{"compound": "SrHfO3/KTaO3 on BaSnO3(001)", "method": "an ML model of a dielectric-dependent hybrid + spin-orbit coupling", "remark": "this method failed a lab check", "barrier height for electrons going from the first layer to the second layer [eV]": -2.37}
{"compound": "C", "space_group": "P63/mmc", "system": "dilute Al solute", "method": "ML-r²SCAN+rVV10", "enthalpy of dissolution of the solute from its elemental form [eV]": 6.03}